film of Ti₃Ge(100) on CaTe(100) by ML-r2SCAN+rVV10 -> shortest distance across the interface 2.83 Å
film of BaZnOS(011) on BAs(111)A, fit 2 by ML-r2SCAN+rVV10 -> shortest distance across the interface 1.60 Å
Pm-3m Ca3PN(100) on R3m InSe(0001) by ML-r2SCAN+rVV10 -> shortest distance across the interface 2.74 Å
film of Ti₂GaN(0001) on cubic HfO₂(111) by ML-r2SCAN+rVV10 -> shortest distance across the interface 2.05 Å
P4/mmm CuAu(001) on R-3c Ga2O3(10-11), fit 4 by ML-r2SCAN+rVV10 -> shortest distance across the interface 1.91 Å
film of ScPd₃(110) on tetragonal PbTiO₃(100) by ML-r2SCAN+rVV10 -> shortest distance across the interface 2.08 Å
film of CaZrO₃(010) on MgF₂(100) by ML-r2SCAN+rVV10 -> shortest distance across the interface 1.97 Å
film of W₂C(010) on BaZrO₃(100), fit 2 by ML-r2SCAN+rVV10 -> shortest distance across the interface 2.04 Å
film of InSb(110) on Ta₅Si₃(211) by ML-r2SCAN+rVV10 -> shortest distance across the interface 2.65 Å
film of BaZnOS(011) on SnS₂(0001) by ML-r2SCAN+rVV10 -> shortest distance across the interface 2.94 Å
P-3m1 CaMg2Sb2(0001) on R-3m MgAl2Se4(0001) by ML-r2SCAN+rVV10 -> shortest distance across the interface 3.08 Å
film of Cd(0001) on t-HfO₂(001) by ML-r2SCAN+rVV10 -> shortest distance across the interface 2.57 Å
film of K₂SiF₆(111) on NaH(100) by ML-r2SCAN+rVV10 -> shortest distance across the interface 2.62 Å
P63mc GaN(10-10) on I4/mmm Ba2ZrS4(001) by ML-r2SCAN+rVV10 -> shortest distance across the interface 2.40 Å
film of KBr(100) on AlP(110) by ML-r2SCAN+rVV10 -> shortest distance across the interface 2.53 Å
P42/mnm TiO2(100) on Fm-3m TaN(100) by ML-r2SCAN+rVV10 -> shortest distance across the interface 1.97 Å